Estimates, from a fitted model

ML-estimated bulk modulus [GPa]:
P0.99As0.01 | 25.6
H6Hf9N2 | 157
YNb6O8 | 207
Ti(WS4)2 | 23.1
Hf0.4Zr0.6C0.967 | 228
Te3Cu8 (C2/m) | 69
Sn5Te4Se | 40.7
KGd(SiO3)2 | 74
Ca0.85Sr0.15FeO2 | 101
As4GeIn2Zn | 64
SiCuSe3 | 35.3
MnBr2O6 | 21.5
MnBi1.94Sb0.06Se4 | 35.6
GdPtAs | 112
CdBrF | 40.4
Fe71Ga29 | 138
AlCu2V | 136
Er2Hf4N6C | 220
Ga4Pd9 | 168
PN | 59
LuPRuPbO7 | 92
GdMg6 | 39.6
Sr0.93Ba0.07O | 90
Tl6PIO11 | 45.5